About these data: all values are estimated by a machine-learned model of the named method and are neither calculated nor measured. Some random noise has been added.

Surrogate HSE06 predicts the binding energy (drop in energy from two distant neutral defects to one neutral pair) for a pair of adjacent defects in Si (Fd-3m) comprising a substitutional Mo atom and Zr substituting for Si to be 2.5 eV.
For reference, the surrogate HSE06 interstitial binding energy (relative to the existing neutral cluster and a distant neutral interstitial, positive if bound) for Ge (Fd-3m) containing an interstitial Zr atom attached to the vacancy-centred N3V cluster is 4.27 eV.
Using surrogate HSE06, we find that the interstitial trapping energy (energy before capture minus energy after, neutral charge states throughout) for the defect in germanium made by adding a single Li interstitial to a vacancy with two Ga on neighbouring lattice sites is 1.5 eV.
In surrogate HSE06, the binding energy associated with S on the Si sublattice and Li occupying one Si site on neighbouring sites in Si (Fd-3m) (remark: all defects neutral) is 3.6 eV.
The complex binding energy (sum of the two neutral formation energies minus that of the neutral pair) obtained with surrogate HSE06 for a pair of adjacent defects in SiGe, ordered as zinc blende (the real alloy is random) comprising a single Nb interstitial and O on the Si sublattice is 2.68 eV.
[surrogate HSE06] The defect-defect binding energy for interstitial Ni in the first coordination shell of an interstitial Pt atom in Si (Fd-3m) (remark: all defects neutral) is 1.5 eV.
